Properties predicted by machine learning (not calculations)

ordered IrGa$_{0.75}$Al$_{0.25}$ in Pmmm, no. 47 by ML-r²SCAN → reflectance at a wavelength of 633 nm 46.0 %
YbYPb in P6$_3$/mmc, no. 194 by ML-r²SCAN → reflectance at a wavelength of 633 nm 48.9 %
TaNb3Ga2C2 in P3m1 by ML-r²SCAN → reflectance at a wavelength of 633 nm 46.6 %
Hf$_4$InGaC$_2$ in P$\bar{6}$m2, no. 187 by ML-r²SCAN → reflectance at a wavelength of 633 nm 50.4 %